All results below come from a machine-learned surrogate that estimates what the named method would give; none is a calculation or measurement. Some random noise has been added.

Checked the estimated r2SCAN impurity-modified work of separation for pseudobrookite-type Ta3N5(011) coated with Cu(111), with H at a coverage of 3/4 ML at the boundary (remark: not checked against measurements) and got 0.8 J/m².
Our estimated r2SCAN+rVV10 estimate of the work of separation (relaxed separated slabs minus the joined interface, per unit area, with the impurity on its preferred side) for Ni(111) in contact with ZrO2(101) (tetragonal zirconia structure) across an interface containing N at 0.33 monolayer coverage (remark: this method failed a lab check: a work of adhesion's change between two substrates) is 0.89 J/m².
The estimated r2SCAN result for the interfacial work of separation (both surfaces relaxed, impurity retained by the one that binds it more strongly) of Rh(111) in contact with O-ended delafossite-type PdCoO2(0001) across an interface containing Cl impurities at 6.3e14 cm⁻² (remark: not checked against measurements) is 0.0 J/m².
We consider IrO2(100) (rutile structure) coated with CuPd(110), with 5.9e14 F atoms per square centimetre at the boundary (remark: this method has passed no lab check, and failed one on pairs that react), for which the estimated r2SCAN+rVV10 work of separation (relaxed separated slabs minus the joined interface, per unit area, with the impurity on its preferred side) is about 2.5 J/m².
Going by estimated r2SCAN+rVV10, the interfacial work of separation (both surfaces relaxed, impurity retained by the one that binds it more strongly) for the Re(0001)/tungsten carbide-type MoC(10-10) interface with N at an areal density of 11.0 nm^-2 (remark: this method has passed no lab check, and failed one on pairs that react) should be about 2.9 J/m2.
Q: What is the estimated r2SCAN relaxed work of adhesion for Mg(0001) on rock salt-type TiN(001) with B impurities at 5.1e14 cm⁻² where the two meet (remark: not checked against measurements)? A: 1.4 J/m2.
For reference, the estimated r2SCAN+rVV10 work of adhesion (energy per area to part the interface into relaxed surfaces, leaving the impurity where the energy is lower) for Au(001) bonded to rutile-type GeO2(100) with Al at 7.9 atoms per nm² in between (remark: this method failed a lab check: a work of adhesion's change between two substrates) is 2.2 J/m².
Method: estimated r2SCAN; property: relaxed adhesion energy (work per area to split the interface, minimized over which surface keeps the impurity); structure: Os(0001) on C-ended WC(0001) (tungsten carbide structure) with 4.6 atoms of N per square nanometre where the two meet (remark: not checked against measurements); value: about 4.6 J/m².
Estimated relaxed interfacial work of separation for the Rh(001)/polar orthorhombic hafnia-type HfO2(100) interface with O impurities at 4.0e14 cm⁻² (remark: not checked against measurements) (estimated r2SCAN): 1.57 J/m².
